Predictions of a model fitted to DFT for known or invented materials (not first-principles results)

[ML-r2SCAN meta-GGA] Gd3Ni in Pnma, no. 62: predicted energy gap = 0.00 eV
[ML-r2SCAN+U] K9TaMn2O11 in Pm, no. 6: predicted energy gap = 1.19 eV
[ML-r2SCAN+rVV10] Sc8TaS20 in P1, no. 1: predicted energy gap = 0.24 eV
[ML-r2SCAN meta-GGA] Tl2Ta2O(PO4)2 in P2_12_12, no. 18: predicted energy gap = 3.02 eV
[ML-r2SCAN meta-GGA] Y5Er2Zr3Hg3 in R-3m, no. 166 (remark: 4f levels left out): predicted energy gap = 0.00 eV
[ML-r2SCAN meta-GGA] SbSe2 in P-3m1, no. 164: predicted energy gap = 0.00 eV
[ML-r2SCAN meta-GGA] Ta6Co5Mo3N10 in Immm, no. 71: predicted energy gap = 0.00 eV
[ML-r2SCAN+rVV10] Sc2AsTe in R-3m: predicted energy gap = 0.00 eV
[ML-r2SCAN meta-GGA] Mn8Ga2SiNi3Ge7 in Fdd2, no. 43: predicted energy gap = 0.00 eV
[ML-r2SCAN meta-GGA] Ca5Cr2N7 in P-1, no. 2: predicted energy gap = 0.99 eV
[ML-r2SCAN+U] MgV4O8 in Pm, no. 6: predicted energy gap = 0.38 eV
[ML-r2SCAN meta-GGA] Na3Y2TiSe6 in Pna2_1, no. 33: predicted energy gap = 0.60 eV
[ML-r2SCAN+rVV10] Ca2NiGe in P2_1/m, no. 11: predicted energy gap = 0.00 eV
[ML-r2SCAN+rVV10] Y8Zn3Te3Se in Cm, no. 8: predicted energy gap = 0.00 eV
[ML-r2SCAN meta-GGA] BaAg3Au2 in Cmmm, no. 65: predicted energy gap = 0.00 eV
[ML-r2SCAN meta-GGA] ZrAl15GaSi3Ag in Pm-3m, no. 221: predicted energy gap = 0.00 eV